ML-HSE06 + spin-orbit coupling gives a GaAs₁₋ₓSbₓ (x = 0.4375)/GaAs heterostructure, (001) orientation, at the in-plane lattice constant of InP (remark: this method failed a lab check) a hole barrier from the first layer into the second of 0.18 eV.
ML-HSE06 + spin-orbit coupling predicts that a Si₁₋ₓGeₓ (x = 0.65625)/Si heterostructure, (001) orientation, at the in-plane lattice constant of Si₀.₂₅Ge₀.₇₅ (remark: this method failed a lab check) has a hole barrier from the first layer into the second of 0.33 eV.